Estimates, from a fitted model

Table. ML-estimated volume per atom [Å³/atom].
VZn2 is 14.17
Ga3Fe27B14 is 9.65
F2H9MnN3O4 is 8.81
AgC4F9Na is 13.23
Br2C8Co2O8Sn is 19.85
Al4As3S is 22.4
KBaAs0.8P0.2O4 is 16.35
P4/mmm AsSn5Zn is 25.5